Rough figures, taken from calculations and perturbed at random

monoclinic HfO2, complex of Sn at the Hf position and a F interstitial defect (Sn_Hf–F_i) by approximate DFT-HSE06 (remark: Sn_Hf–F_i can rearrange into a lower defect; F_i can rearrange into a lower defect) → binding energy of the complex (> 0 is attractive) for Sn_Hf^× + F_i′ ⇌ (Sn_Hf–F_i)′ 0.33 eV